Formula	Symmetry	Method	Remark	Result
Ba3ZnGe2	Pnma	ML-r2SCAN	-	predicted band gap 0.00 eV
VIr3/GaN (0001) Schottky contact	-	ML-r2SCAN with HSE06 band edges	this method failed a lab check	electron barrier 1.53 eV
ZnAg gate electrode on a-HfO2, with 4.5 O/nm² at the interface	-	ML-r2SCAN	a learned potential made the glass; this method failed a lab check	effective work function 4.75 eV
Y3Mg4Sc3Co2S16	C2/m	ML-r2SCAN	-	formation energy -1.75 eV per atom
LiYCl4	I4_1/a	ML-r2SCAN+D4	without LO-TO splitting	highest zone-center phonon 340 cm⁻¹
melt-quenched amorphous W–As–Te (21 at.% W, 39 at.% As and 40 at.% Te)	-	ML-r2SCAN with HSE06's shift	a learned potential made the glass; this method failed a lab check	predicted Tauc gap 1.08 eV
Mg2MoO4	Pm-3m	ML-r2SCAN+rVV10	-	shear modulus 66 GPa
Al7CuSi16	I4_1/amd	ML-r2SCAN	without LO-TO splitting	highest zone-center phonon 467 cm⁻¹